# Properties predicted by machine learning for known or invented materials

SrGeS2 in Pmc21 by ML-HSEsol => static dielectric constant ε_0 18.5
tetragonal BaPdIn2Sb (barium palladium indium antimonide) in No. 107, (0 0 1) surface plane by ML-RPBE => H adsorption energy (RPBE) 0.22 eV
monolayer ZrS2 on HfSiS by ML-r2SCAN+rVV10 => ideal work of separation (unrelaxed) 0.27 J m-2
monoclinic Ti2Mn2Ge2C in No. 12 by ML-DFT-r2SCAN => predicted bandgap energy 0.00 eV